# Machine-learning estimates for possibly hypothetical materials (not calculations)

With ML-r2SCAN meta-GGA, we obtain for Co4RhRu3 (space group I4/mmm) a Fermi-level spin polarization of -13 %.
Calculations on Ba4Ca2CrO12Ta (space group P4/mmm, No. 123) with ML-r2SCAN meta-GGA yield a Fermi-level spin polarization of -44 %.
Calculations on Na2PuTe4U (space group P2/m, No. 10) with ML-r²SCAN+rVV10 yield a Fermi-level spin polarization of 100 %.
With ML-r2SCAN meta-GGA, we obtain for Mn4TiW3 (space group P4/mmm, No. 123) a Fermi-level spin polarization of -2 %.